| crystal | space group | system | theory | remark | result |
|---|---|---|---|---|---|
| ZrAl3(001) grown on ZnTe(100) | - | - | ML-r2SCAN+rVV10 | - | shortest nearest-neighbour distance across the interface 2.6 Å |
| Cd5 Mn2 O8 | Fmm2, No. 42 | - | ML-r2SCAN+U | - | magnetization M 0.00 Bohr magnetons per atom |
| Be6 Cl1 H1 Mg1 S7 | Pmn21, No. 31 | - | ML-r2SCAN+rVV10 | - | mass per unit volume 2.3 g/cm3 |
| Ag1 Mg4 Rh1 | P4/mmm, No. 123 | - | ML-r2SCAN | - | bulk modulus B 61 GPa |
| Ba2 P13 Si4 Y3 | P21/c, No. 14 | - | ML-r2SCAN shifted to the HSE06 gap | - | η_max of an ideal 0.5 μm thick solar cell (direct transitions only) 20 % |
| sanbornite (BaSi2O5) | - | Al substitutional on Si (Al_Si), defect formation energy minimized over growth conditions | ML-r2SCAN with HSE06 band edges | further charges may be stable | formation energy at the VBM for charge state +1 2.1 eV |
| Ba2Au3AlGa4 | P-4m2 | - | ML-r2SCAN | - | energy of the lowest plasmon mode 12 eV |
| Se4 Tl4 Zr1 | I-42m, No. 121 | - | ML-r2SCAN+rVV10 | - | κL,min 0.25 W m⁻¹ K⁻¹ |
| Ca6Ga3SiGeAu3 | Cm | - | ML-r2SCAN | - | N(EF) 0.35 per eV per atom |
| Ti2MoSi | P4/mmm | - | ML-r2SCAN | - | hyperbolic bandwidth 0.00 eV |
| Br2 H34 N2 O26 | P-1, No. 2 | - | ML-r2SCAN+rVV10 shifted to the HSE06 gap | - | Abbe number Vd 60 |
| Ca5 Rh4 | C2/m, No. 12 | - | ML-r2SCAN | - | plasmonic figure of merit −ε′/ε″ at 633 nm 0.0 |
| Al2 Ti8 Zn1 | C2/m, No. 12 | - | ML-r2SCAN | - | hyperbolic bandwidth 0.00 eV |
| NbPd2Ag2 | C2/m | - | ML-r2SCAN | - | reflectance dip wavelength 479 nm |
| Ga1 In11 O48 W12 | Cmmm, No. 65 | - | ML-r2SCAN+U | - | vibrational free energy at 50 K 68 meV per atom |
| LiMnGaO3 | P-6 | - | ML-r2SCAN+U and HSE06 | - | absolute value of the hydrostatic piezoelectric charge coefficient 0.2 pC/N |
| As2 N2 Ta3 V1 | P3m1, No. 156 | - | ML-r2SCAN | - | T_vis of a 10 nm film 20 % |
| F1 H20 N1 O1 S1 Se14 | P21, No. 4 | - | ML-r2SCAN+rVV10 shifted to the HSE06 gap | - | optical anisotropy Δn (589 nm) 0.3 |
| LaSbO4 | C2/c | Sb on La's site, in the growth that favours it most | ML-r2SCAN with HSE06 band edges | further charges may be stable | formation energy at the VBM for charge state +2 -1.6 eV |
| Nd3MnVGaSeS7 | P21 | - | ML-r2SCAN | 4f moments left out | volume scaling exponent of the magnetic moment 0.2 |
| Ag1 C14 F17 O5 | P21, No. 4 | - | ML-r2SCAN+rVV10 shifted to the HSE06 gap | - | η_max of an ideal 0.5 μm thick solar cell (direct transitions only) 0 % |
| Cl1 F1 Ni1 | P-1, No. 2 | - | ML-r2SCAN+U+rVV10 | - | phonon cut-off frequency ν_max 457 cm-1 |
| Mg1 O6 Te1 Zn2 | C2/c, No. 15 | - | ML-r2SCAN | - | predicted direct band gap with SOC 2.5 eV |
| Pb1 S8 Sn7 | Pnnm, No. 58 | - | ML-r2SCAN shifted to the HSE06 gap | - | refractive index along the c axis at 589 nm 4.4 |